Surrogate-model predictions

## I41md TaP(101) on Pm-3m ScAl3(111)
ML-r²SCAN+rVV10 results
interfacial work of separation: 2.64 J m⁻²

## cubic NaCl(100)/layered perovskite Ca$_3$Ti$_2$O$_7$(100) interface
ML-r²SCAN+rVV10 results
interfacial work of separation: 0.96 J m⁻²

## Mo-terminated SrMoO$_3$(001) (cubic perovskite type) covered by Au(111)
ML-r²SCAN+rVV10 results
remark: this method has passed no lab check, and failed one on pairs that react
interfacial work of separation: 1.59 J m⁻²

## trigonal Mg$_3$Sb$_2$(0001)/hexagonal BeO(10$\bar{1}$0) interface
ML-r²SCAN+rVV10 results
interfacial work of separation: 1.01 J m⁻²

## Fm-3m Al(111) on I41/amd Sn(110)
ML-r²SCAN+rVV10 results
interfacial work of separation: 1.29 J m⁻²

## orthorhombic Ag$_3$PS$_4$(100)/orthorhombic SnS(100) interface
ML-r²SCAN+rVV10 results
interfacial work of separation: 0.39 J m⁻²

## Pnnm NiSb2(010) on P63/mcm Ti5Si3(10-10)
ML-r²SCAN+rVV10 results
interfacial work of separation: 2.67 J m⁻²

## P3121 Se(10-10) on R-3m CaCN2(11-20)
ML-r²SCAN+rVV10 results
interfacial work of separation: 0.38 J m⁻²

## cubic Pd$_3$Sn(111)/1:2 ordered perovskite Ba$_3$MgNb$_2$O$_9$(0001) interface
ML-r²SCAN+rVV10 results
remark: this method failed a lab check: work of separation
interfacial work of separation: 1.15 J m⁻²

## cubic HfN(100)/TaN(10$\bar{1}$0) [P$\bar{6}$m2] interface
ML-r²SCAN+rVV10 results
interfacial work of separation: 2.59 J m⁻²

## trigonal Ta$_2$C(0001)/cubic YB$_6$(110) interface
ML-r²SCAN+rVV10 results
interfacial work of separation: 4.29 J m⁻²

## cubic Nb$_3$Pt(110)/cubic Yb(100) interface
ML-r²SCAN+rVV10 results
interfacial work of separation: 3.11 J m⁻²

## tetragonal PrOI(001)/orthorhombic CaCl$_2$(100) interface
ML-r²SCAN+rVV10 results
interfacial work of separation: 0.17 J m⁻²

## chalcopyrite CaGeN$_2$(001)/orthorhombic perovskite KNbO$_3$(100) interface
ML-r²SCAN+rVV10 results
interfacial work of separation: 1.09 J m⁻²

## full-Heusler Co$_2$MnSn(110)/1:2 ordered perovskite Ba$_3$MgNb$_2$O$_9$(01$\bar{1}$1) interface
ML-r²SCAN+rVV10 results
remark: this method failed a lab check: work of separation
interfacial work of separation: 1.71 J m⁻²

## tetragonal Hf$_3$Si$_2$(110)/Cu3Au-type HfIr$_3$(111) interface
ML-r²SCAN+rVV10 results
interfacial work of separation: 5.1 J m⁻²

## P2/c ScNbO4(110) on Pm-3m CsAu(110)
ML-r²SCAN+rVV10 results
interfacial work of separation: 0.53 J m⁻²

## tetragonal AlGaAs$_2$(001) [zincblende (100)]/tetragonal Cu$_2$ZnGeSe$_4$(001) interface
ML-r²SCAN+rVV10 results
interfacial work of separation: 1.03 J m⁻²

## orthorhombic Cu$_2$SnTe$_3$(101)/cubic Ba$_3$SnO(111) interface
ML-r²SCAN+rVV10 results
interfacial work of separation: 1.52 J m⁻²

## Mo(110) on Si3N4(10−10) (β-silicon nitride structure)
ML-r²SCAN+rVV10 results
remark: this method failed its lab check
interfacial work of separation: 3.28 J m⁻²

## tetragonal TiAl(101)/hexagonal Pd$_2$Ge(10$\bar{1}$0) interface
ML-r²SCAN+rVV10 results
interfacial work of separation: 3.49 J m⁻²

## cubic TiRu(100)/rhombohedral NiS(11$\bar{2}$0) interface
ML-r²SCAN+rVV10 results
interfacial work of separation: 4.06 J m⁻²

## bcc Cr(100)/orthorhombic Sr$_2$Si(001) interface
ML-r²SCAN+rVV10 results
remark: this method failed a lab check: work of separation
interfacial work of separation: 1.44 J m⁻²

## pyrochlore-type La$_2$Zr$_2$O$_7$(110)/rhombohedral LaAlO$_3$(11$\bar{2}$0) interface
ML-r²SCAN+rVV10 results
interfacial work of separation: 1.15 J m⁻²

## CsCl-type TbMg(110)/rhombohedral RbLaSe$_2$(10$\bar{1}$4) interface
ML-r²SCAN+rVV10 results
remark: this method failed a lab check: work of separation
interfacial work of separation: 0.7 J m⁻²

## P63/mmc Ti3SiC2(0001) on Fm-3m NdN(100)
ML-r²SCAN+rVV10 results
remark: this method failed a lab check: work of separation
interfacial work of separation: 2.52 J m⁻²

## orthorhombic HfSi(110)/orthorhombic Pd$_3$B(001) interface
ML-r²SCAN+rVV10 results
interfacial work of separation: 3.48 J m⁻²

## cubic PdCu$_3$(111)/rhombohedral InF$_3$(0001) interface
ML-r²SCAN+rVV10 results
remark: this method failed a lab check: work of separation
interfacial work of separation: 0.72 J m⁻²

## pyrite-type PdAs$_2$(100)/tetragonal NaMgAs(001) interface
ML-r²SCAN+rVV10 results
remark: this method failed a lab check: work of separation
interfacial work of separation: 0.57 J m⁻²

## Pm-3m ThRh3(110) on Cmce CoGe2(110)
ML-r²SCAN+rVV10 results
interfacial work of separation: 4.25 J m⁻²

## Pn-3m Cu2O(111) on R-3m Ca2Pt3O8(0001)
ML-r²SCAN+rVV10 results
interfacial work of separation: 1.37 J m⁻²

## orthorhombic Ba$_3$P$_4$(010)/orthorhombic ZnCl$_2$(100) interface
ML-r²SCAN+rVV10 results
interfacial work of separation: 1.22 J m⁻²